ML-r2SCAN+rVV10 predicts that Cs2UO2Br4 [C2/m, monoclinic] (temperature: 300 K) has a lattice thermal conductivity κ_l in the absence of isotopic disorder of 0.43 W/(m K).